Machine-learning estimates, not calculations

{"formula": "W(110) [Im-3m]/LiC(101) [Immm] interface", "xc": "estimated r2SCAN+rVV10", "remark": "this method failed a lab check: work of separation", "work of separation [J/m²]": 2.3}
{"formula": "Ta(111) [Im-3m]/BeF2(10-11) [P3121] interface", "xc": "estimated r2SCAN+rVV10", "remark": "this method failed a lab check: work of separation", "work of separation [J/m²]": 1.21}
{"formula": "Co(110) [Fm-3m]/TeO2(101) [P41212] interface", "xc": "estimated r2SCAN+rVV10", "remark": "this method failed a lab check: work of separation", "work of separation [J/m²]": 1.51}
{"formula": "Ni3S2(10-11) [R32]/PtP2(100) [Pa-3] interface", "xc": "estimated r2SCAN+rVV10", "remark": "this method failed a lab check: work of separation", "work of separation [J/m²]": 1.95}
{"formula": "TiH2(101) [I4/mmm]/LaRu2(100) [Fd-3m] interface", "xc": "estimated r2SCAN+rVV10", "work of separation [J/m²]": 2.77}
{"formula": "TaAs(001) [I41md]/Sr2PdO3(001) [Immm] interface", "xc": "estimated r2SCAN+rVV10", "remark": "this method failed a lab check: work of separation", "work of separation [J/m²]": 2.17}
{"formula": "LiZnN(100) [F-43m]/InTaO4(11-1) [P2/c] interface", "xc": "estimated r2SCAN+rVV10", "work of separation [J/m²]": 1.14}
{"formula": "Sc5Ge3(0001) [P63/mcm]/ThNi2(0001) [P6/mmm] interface", "xc": "estimated r2SCAN+rVV10", "work of separation [J/m²]": 3.6}
{"formula": "Zn(0001) [P63/mmc]/RbErO2(0001) [R-3m] interface", "xc": "estimated r2SCAN+rVV10", "remark": "this method failed a lab check: work of separation", "work of separation [J/m²]": 0.34}
{"formula": "KLaS2(10-11) [R-3m]/LiI(111) [Fm-3m] interface", "xc": "estimated r2SCAN+rVV10", "work of separation [J/m²]": 0.63}
{"formula": "Sr2Ru3O10(10-1) [C2/m]/TiAl3(001) [I4/mmm] interface", "xc": "estimated r2SCAN+rVV10", "work of separation [J/m²]": 5.12}
{"formula": "Rh(110) [Fm-3m]/KMgH3(110) [Pm-3m] interface", "xc": "estimated r2SCAN+rVV10", "remark": "this method failed a lab check: work of separation", "work of separation [J/m²]": 2.57}